Surrogate-model predictions for possibly hypothetical materials (not simulated directly):

1. Ge6IrP2 (P-62m): ML-r2SCAN absorptive part ε2 of the interband dielectric function averaged from 800 to 2500 nm 23.6
2. Re4PS8Br2 (P-1): ML-r²SCAN+rVV10 elastic constant C66 25.0 GPa
3. BaGeAs2(001) surface (I-42d), from the bulk band edges: ML-HSE06 electron affinity χ 3.33 eV
4. CaFe4Al intermetallic (R3m): ML-r2SCAN largest intraband plasma frequency 3.60 eV